At the ML model of a dielectric-dependent hybrid + SOC level, CaZrO3/PbTiO3 on Y0.5Bi0.5Al0.5Lu0.5O3(001) (remark: this method failed a lab check) shows an electron barrier from the first layer into the second of -2.26 eV.
According to an ML model of a dielectric-dependent hybrid + SOC, the junction between YInO3 and Y0.5Bi0.5Ga0.75Lu0.25O3, coherently strained to (001)-oriented SrTiO3 (remark: this method failed a lab check) has an electron barrier from the first layer into the second of -0.04 eV.
According to ML-DFT (r2SCAN), the Ti3PdIn2 (100) surface (P4/mmm) has a surface energy of 1.66 J/m2.
At the ML-r²SCAN on a learned potential's paths level, Fe migration by the vacancy mechanism in Zr2Fe4In3C3 (C2/c) (path: the easiest) shows a migration barrier of 2.43 eV.